# Learned estimates of DFT results for materials that may not exist (not simulated directly)

[ML-r²SCAN] TeN2 in P4_12_12, one nitrogen and one tellurium atom with their lattice sites swapped, charge: 0: swap energy ΔE_swap for two nearby atoms = 3.60 eV
[ML-r²SCAN] VNi2 in Immm, Ni and V on each other's sites, charge: 0: swap energy ΔE_swap for two nearby atoms = 1.14 eV
[ML-r²SCAN] Sc4ZrCu2Mg in R-3m, Mg and Zr on each other's sites, charge: 0: swap energy ΔE_swap for two nearby atoms = 0.01 eV
[ML-r²SCAN] Y3CuTe4Pt11 in Imma, one platinum and one yttrium atom with their lattice sites swapped, charge: 0: swap energy ΔE_swap for two nearby atoms = 2.45 eV
[ML-r²SCAN] Nb5Ru4Si4 in I4/m, one niobium and one ruthenium atom with their lattice sites swapped, charge: 0: swap energy ΔE_swap for two nearby atoms = 0.79 eV
[ML-r²SCAN] Ti5Sb3S in P6_3/mcm, one titanium and one antimony atom with their lattice sites swapped, charge: 0: swap energy ΔE_swap for two nearby atoms = 3.05 eV
[ML-r²SCAN] IrSn in Pm-3m, one tin and one iridium atom with their lattice sites swapped, charge: 0: swap energy ΔE_swap for two nearby atoms = 1.67 eV
[ML-r²SCAN] La2HfZrP4 in P2/m, La and Hf on each other's sites, charge: 0: swap energy ΔE_swap for two nearby atoms = 0.26 eV
[ML-r2SCAN+U] MgCo2(PO4)2 in P1, one cobalt and one magnesium atom with their lattice sites swapped, charge: 0: swap energy ΔE_swap for two nearby atoms = 0.14 eV
[ML-r²SCAN] B4GeO8 in C2/m, one boron and one germanium atom with their lattice sites swapped, charge: 0: swap energy ΔE_swap for two nearby atoms = 2.67 eV
[ML-r²SCAN] CaPt2O5 in Cmcm, one calcium and one platinum atom with their lattice sites swapped, charge: 0: swap energy ΔE_swap for two nearby atoms = 2.15 eV
[ML-r²SCAN] Hf9Zr3Fe16C24 in R-3m, one iron and one zirconium atom with their lattice sites swapped, charge: 0: swap energy ΔE_swap for two nearby atoms = 2.78 eV